Every entry in this file is a machine-learned estimate of what the listed functional would return, not a calculated or measured result. Some random noise has been added.

Turning to the vacancy-centred SnB2V cluster in Ge (Fd-3m) (remark: all defects neutral), the estimated HSE06 total vacancy-dopant binding energy amounts to 0.74 eV.
The entry for the interface between Ga(010) and corundum-type Al2O3(01-12) containing 4.1 Al atoms per square nanometre (remark: not checked against measurements) records the estimated r2SCAN impurity-modified work of separation as about 0.83 J/m2.
Evaluating the relaxed interfacial work of separation for the Cu(001)/Ti-ended TiB2(0001) (aluminium diboride structure) junction incorporating 2.5e14 C atoms per square centimetre (remark: not checked against measurements) with estimated r2SCAN gives 4.0 J/m2.
With the estimated r2SCAN functional, the segregation energy per dopant atom for an extra vanadium atom between lattice sites at the buried interface of Pt3In-covered Si(001) (remark: an idealized interface) works out to -2.3 eV.
As for the Pb(001)/Si-ended A15-type Mo3Si(110) junction incorporating 1/2 ML of C (remark: not checked against measurements), the separation energy per unit area (after relaxation, impurity kept on the side that minimizes the energy) with estimated r2SCAN comes out at 0.95 J/m².
Here the pair binding energy for substitutional Pd on the Ge site with Pd substituting for Ge as its nearest neighbour in Ge (Fd-3m) (remark: all defects neutral) is given by estimated HSE06 as about 0.5 eV.
With exchange and correlation described by estimated HSE06, the pair stabilization energy (energy saved by combining two neutral defects into a neutral complex) for substitutional Ge on the Zn site and the C-on-Se substitution on neighbouring sites in zinc-blende ZnSe is 4.43 eV.
Checked the estimated r2SCAN+rVV10 relaxed separation energy per unit area for ThO2(111) (fluorite structure) covered first with H at an areal density of 9.2 nm^-2 and then with Rh(111) (remark: this method failed a lab check: a work of adhesion's change between two substrates) and got 0.8 J/m².
